Surrogate-model predictions

C2/m TiO(20-1) on I4/mmm PbF4(001); ML-estimated r2SCAN+rVV10 (remark: this method failed a lab check: work of separation); work of separation (WoS): 6.93 J m-2
tetragonal HfSiS(001) on hexagonal Ti₃Se₄(112̄0); ML-estimated r2SCAN+rVV10; work of separation (WoS): 0.44 J m-2
Pnma SrRuO3(010) on I4/mcm Ta2B(001); ML-estimated r2SCAN+rVV10; work of separation (WoS): 6.57 J m-2
cubic SrMg(100) on cubic VFeSb(100); ML-estimated r2SCAN+rVV10 (remark: this method failed a lab check: work of separation); work of separation (WoS): 2.21 J m-2
monoclinic CuAl(001) on cubic ZnGa₂O₄(100); ML-estimated r2SCAN+rVV10 (remark: this method failed a lab check: work of separation); work of separation (WoS): 2.33 J m-2
Fm-3m ScSb(100) on Im-3m Nb(110); ML-estimated r2SCAN+rVV10; work of separation (WoS): 2.45 J m-2
P63/mmc Lu(10-10) on P21/c NdS2(100); ML-estimated r2SCAN+rVV10 (remark: this method failed a lab check: work of separation); work of separation (WoS): 2.05 J m-2
hexagonal Os(0001) on cubic Pd₃Sn(111); ML-estimated r2SCAN+rVV10; work of separation (WoS): 3.93 J m-2
tetragonal Y₂Ge₂O₇(001) on 4H SiC(101̄0); ML-estimated r2SCAN+rVV10; work of separation (WoS): 2.25 J m-2
cubic LaRu₂(100) on cubic CsPbBr₃(100); ML-estimated r2SCAN+rVV10 (remark: this method failed a lab check: work of separation); work of separation (WoS): 1.31 J m-2
cubic Ir₂P(110) on cubic Pd₃Sn(110); ML-estimated r2SCAN+rVV10; work of separation (WoS): 3.67 J m-2
cubic Au(111) on cubic PdCu₃(111); ML-estimated r2SCAN+rVV10; work of separation (WoS): 2.93 J m-2
monoclinic Nb₂O₅(100) on cubic Ba₂MgWO₆(111); ML-estimated r2SCAN+rVV10; work of separation (WoS): 1.3 J m-2
tetragonal TiAl₃(101) on monoclinic Nb₂Se(001); ML-estimated r2SCAN+rVV10; work of separation (WoS): 1.89 J m-2
Pm-3n Mo3Si(111) on P63/m Si3N4(11-20); ML-estimated r2SCAN+rVV10 (remark: this method failed a lab check: work of separation); work of separation (WoS): 2.99 J m-2
cubic Pb(100) on cubic Ni(100); ML-estimated r2SCAN+rVV10; work of separation (WoS): 2.69 J m-2